# Surrogate-model predictions for possibly hypothetical materials (not first-principles results)

Task: estimate the ML-r2SCAN+rVV10 result for hexagonal LiCaSb (space group P63/mmc).
Answer: electron density-of-states effective mass 1.1 mₑ